- Ni₆RuO₇(OH) (I2₁2₁2₁, No. 24): ML-r2SCAN formation energy -1.16 eV/atom